Values estimated by a neural network for real and hypothetical materials.

ML-r²SCAN gives CuPbF₆ [R3̄] a static k value of 8.

ML-r²SCAN and r²SCAN+rVV10 predicts that minyulite (KAl₂(PO₄)₂(OH)·4H₂O) has a static k value of 6.0.

ML-r²SCAN gives Ga₃YCaOS₆ [P2₁] a static k value of 11.

ML-HSE06 gives silver aluminate [Pbcn] a static k value of 10.